Neural-network predictions (not simulated directly):

Na2LaSbS4 in C2 | ML-r²SCAN | band gap E_g neglecting spin-orbit coupling (r2SCAN) 1.7 eV
Y2Mn4Ru3F26 in R-3 | ML-r²SCAN | band gap E_g neglecting spin-orbit coupling (r2SCAN) 0.6 eV